Surrogate-model predictions

formula	theory	remark	result
chalcopyrite-type CuPN2 (101) on cubic BaO (100)	surrogate r2SCAN+rVV10	-	interface separation energy 1.58 J m⁻²
B2 TbMg (110) on WC-type MoP (0001)	surrogate r2SCAN+rVV10	-	interface separation energy 3.47 J m⁻²
cubic CoAl (100) on tetragonal ZrS (001)	surrogate r2SCAN+rVV10	-	interface separation energy 3.06 J m⁻²
hexagonal Be (10-11) on monoclinic Pt5Se4 (001)	surrogate r2SCAN+rVV10	-	interface separation energy 1.83 J m⁻²
Os (0001) on a Zr-terminated ZrB2 (0001) (aluminium diboride structure) substrate	surrogate r2SCAN+rVV10	this method has passed no lab check, and failed one on pairs that react	work of interfacial separation per unit area 5.55 J m⁻²
tetragonal Hf2Si (001) on L10 MnPt (001)	surrogate r2SCAN+rVV10	-	interface separation energy 4.29 J m⁻²
cubic BaNbO3 (100) on tetragonal Co2B (101)	surrogate r2SCAN+rVV10	-	interface separation energy 3.03 J m⁻²
α-Ta (110) on hexagonal La (0001)	surrogate r2SCAN+rVV10	-	interface separation energy 2.83 J m⁻²
α-Ga (111) on WC-type MoP (10-11)	surrogate r2SCAN+rVV10	-	interface separation energy 2.98 J m⁻²
hexagonal Hf3Al3C5 (0001) on bcc Li (110)	surrogate r2SCAN+rVV10	-	interface separation energy 1.83 J m⁻²
Ccce AuSn4(110) on R-3m NaHoS2(0001)	surrogate r2SCAN+rVV10	this method failed a lab check: work of separation	interface separation energy 0.63 J m⁻²
orthorhombic SiS2 (110) on antiperovskite K3OI (100)	surrogate r2SCAN+rVV10	-	interface separation energy 0.44 J m⁻²
Pnma YFeO3(100) on Fm-3m K2Pt(110)	surrogate r2SCAN+rVV10	-	interface separation energy 1.43 J m⁻²
tetragonal InGaP2 (100) [zincblende (110)] on cubic Cu3TaSe4 (110)	surrogate r2SCAN+rVV10	-	interface separation energy 0.83 J m⁻²
Ag (001) on a SnO2 (100) (rutile structure) substrate	surrogate r2SCAN+rVV10	this method failed a lab check: a work of adhesion's change between two substrates	work of interfacial separation per unit area 0.99 J m⁻²
CrB-type TaB (001) on cubic BaZrO3 (100)	surrogate r2SCAN+rVV10	this method failed a lab check: work of separation	interface separation energy 2.56 J m⁻²
Pm-3m HfIr3(110) on F-43m GaAs(110)	surrogate r2SCAN+rVV10	this method failed a lab check: work of separation	interface separation energy 3.49 J m⁻²
cubic K2SiF6 (111) on SiO2 (101) (P41212)	surrogate r2SCAN+rVV10	-	interface separation energy 1.25 J m⁻²
P21/m ZrSe3(001) on F-43m CuI(110)	surrogate r2SCAN+rVV10	-	interface separation energy 0.21 J m⁻²
I4/mmm Mn2Au(110) on Fm-3m YSe(100)	surrogate r2SCAN+rVV10	-	interface separation energy 1.41 J m⁻²
hexagonal Hf (0001) on hexagonal TaSi2 (0001)	surrogate r2SCAN+rVV10	-	interface separation energy 4.58 J m⁻²
ilmenite-type CaSnO3 (10-14) on mullite-type Bi2Al4O9 (100)	surrogate r2SCAN+rVV10	-	interface separation energy 0.5 J m⁻²
tetragonal HfH2 (112) on monoclinic Pt5Se4 (001)	surrogate r2SCAN+rVV10	-	interface separation energy 2.62 J m⁻²
MAX-phase Ti2AlN (0001) on tetragonal ZrO2 (001)	surrogate r2SCAN+rVV10	this method failed a lab check: work of separation	interface separation energy 3.32 J m⁻²